Within ML-r²SCAN+rVV10, amorphous Te71Ca29 oxynitride with 25% N (remark: a learned potential made the glass) is found to have a Young's modulus of 45.8 GPa.
amorphous Ga44Sn14S23Te19 was studied in ML-r²SCAN+rVV10 (remark: a learned potential made the glass), where its Young's modulus equals 46.1 GPa.